# Properties predicted by machine learning for known or invented materials (not simulated directly)

Task: estimate the ML-DFT (r2SCAN) result for ScCu8Ga2 (space group C2/m).
Answer: largest intraband plasma frequency 5.5 eV

Q: What does ML-DFT (r2SCAN) give for SrAg3B (space group P4/nmm)?
A: The elastic constant C33 is 114 GPa.

Q: What does ML-DFT (r2SCAN) give for Pd2Pt2In (space group C2/m)?
A: The reflectivity for light of wavelength 633 nm is 65 %.

Q: What does ML-DFT (r2SCAN) give for BaMnAs2 (space group P2/m)?
A: The mass per unit volume is 5.3 g/cm^3.

Task: estimate the ML-DFT (r2SCAN) result for ZrTa12V7Si4C4 (space group P4mm).
Answer: normalized volume derivative of the magnetic moment, (V/M)(dM/dV) 8.6

Q: What does ML-DFT (r2SCAN) give for Sr2Ag2Sn (space group Amm2)?
A: The largest intraband plasma frequency is 3.3 eV.

Task: estimate the ML-r2SCAN+U result for Cd2CoTeO6 (space group C2/c).
Answer: volume per atom 13 A^3/atom

Task: estimate the ML-hybrid DFT (HSE06) result for AgHg6Te12As3Au2 (space group Ima2).
Answer: estimated band gap with SOC 0.5 eV

Q: What does ML-r2SCAN and r2SCAN+rVV10 give for KSb4Se6I (space group Pbam)?
A: The αe is 64 Å³ per formula unit.

Task: estimate the ML-DFT (r2SCAN) result for MnIr14Si (space group P4/mmm).
Answer: current spin polarization 2 %

Task: estimate the ML-DFT (r2SCAN) result for Ag2CoS2 (space group Pm).
Answer: elastic constant C11 92 GPa

Q: What does ML-DFT (r2SCAN) give for SiGe3Rh5W (space group R3m)?
A: The ε″ (interband, 2 eV) is 24.